A neutral vacant oxygen site in orthorhombic Y2SiO4Te (space group #38) (O-rich) was studied in ML-r2SCAN meta-GGA, where its unrelaxed defect formation energy equals 6 eV.